# Properties predicted by machine learning for real and hypothetical materials

Calculations on PbZr0.25Sn0.75O3/SrZr0.5Hf0.5O3 on YInO3(001) with an ML model of a dielectric-dependent hybrid with spin–orbit coupling (remark: this method failed a lab check) yield a conduction band offset ΔEc (positive if lower in PbZr0.25Sn0.75O3) of 1.7 eV.